Machine-learning estimates, not calculations

Q: What does ML-estimated HSE06 give for a pair made of a N interstitial defect and a F dopant on an O site in θ-aluminum(III) oxide (#12) (remark: shallow levels aren't counted)?
A: The (2+/+) thermodynamic transition level above the valence band edge is 1.52 eV.

Task: estimate the surrogate HSE06 result for N on O's site next to Zr on Ce's site in ceria (CeO2) (Fm-3m) (remark: shallow levels aren't counted).
Answer: (4+/3+) thermodynamic transition level above the valence band edge 1.42 eV